ML-r²SCAN+rVV10 gives AlAu2Bi2Sb2 (C2/m) a reflectance (550 nm) of 64.8 %. ML-DFT-r2SCAN gives Sn3Sc2Hf4SbN2 (No. 99) a reflectance (550 nm) of 49.0 %. ML-DFT-r2SCAN predicts that Ga2RhMn (No. 35) has a reflectance (550 nm) of 50.8 %. ML-DFT-r2SCAN gives TaNb3Mn8 (P1) a reflectance (550 nm) of 56.8 %. ML-DFT-r2SCAN predicts that Au2Pd2Cu5Y3Ca (No. 148) has a reflectance (550 nm) of 51.7 %. ML-DFT-r2SCAN gives ZnCu3Ca3 (No. 65) a reflectance (550 nm) of 68.4 %. ML-DFT-r2SCAN gives LaHf4O8 (R-3m) a reflectance (550 nm) of 20.8 %. ML-DFT-r2SCAN gives Ba4In3Si (Immm) a reflectance (550 nm) of 46.4 %. ML-DFT-r2SCAN gives Al6NiCa (No. 25) a reflectance (550 nm) of 61.9 %. ML-DFT-r2SCAN gives AlCoCuIn (F-43m) a reflectance (550 nm) of 49.0 %. ML-r²SCAN+rVV10 gives V2HgSe4 (No. 12) a reflectance (550 nm) of 36.8 %. ML-DFT-r2SCAN gives RhCo2ScB (No. 123) a reflectance (550 nm) of 54.1 %. ML-DFT-r2SCAN predicts that Mn2TbSi2 (No. 139) has a reflectance (550 nm) of 48.8 %. ML-DFT-r2SCAN predicts that GeIr2O6 (No. 12) has a reflectance (550 nm) of 16.9 %. ML-DFT-r2SCAN gives Ga2Zn2Co3 (No. 166) a reflectance (550 nm) of 54.1 %. ML-r²SCAN+rVV10 gives Au2BiCuBa3 (No. 160) a reflectance (550 nm) of 44.5 %. ML-DFT-r2SCAN gives La3Zn3Hf2 (No. 47) a reflectance (550 nm) of 60.6 %. ML-DFT-r2SCAN predicts that Au2Pt2Ca5 (No. 64) has a reflectance (550 nm) of 50.6 %. ML-r²SCAN+rVV10 gives Y2CeSrSe4 (No. 10) a reflectance (550 nm) of 27.2 %. ML-DFT-r2SCAN gives AuRh5 (No. 65) a reflectance (550 nm) of 79.3 %. ML-r²SCAN+rVV10 gives SnLa2Ac2GeO2 (No. 160) a reflectance (550 nm) of 36.4 %. ML-DFT-r2SCAN gives Sn5La4Si2 (No. 10) a reflectance (550 nm) of 52.5 %. ML-DFT-r2SCAN gives AuPtRh2Sc4 (No. 166) a reflectance (550 nm) of 40.3 %. ML-DFT-r2SCAN predicts that IrPd6Au (P4/mmm) has a reflectance (550 nm) of 70.6 %. ML-DFT-r2SCAN predicts that CuYHf (No. 123) has a reflectance (550 nm) of 52.6 %. ML-r²SCAN+rVV10 predicts that Co15P49 (No. 148) has a reflectance (550 nm) of 46.5 %. ML-DFT-r2SCAN predicts that GaZn5Ni6 (No. 10) has a reflectance (550 nm) of 55.8 %. ML-DFT-r2SCAN predicts that Co6Ga7Zn6Nb3 (No. 5) has a reflectance (550 nm) of 53.0 %. ML-DFT-r2SCAN predicts that Tc2Sc (No. 194) has a reflectance (550 nm) of 64.4 %. ML-DFT-r2SCAN predicts that Au3MgBa2 (No. 69) has a reflectance (550 nm) of 55.3 %. ML-DFT-r2SCAN gives Ga3Pt4NbMg2 (No. 115) a reflectance (550 nm) of 56.9 %. ML-DFT-r2SCAN gives NbSc2Zr7La (No. 129) a reflectance (550 nm) of 55.5 %.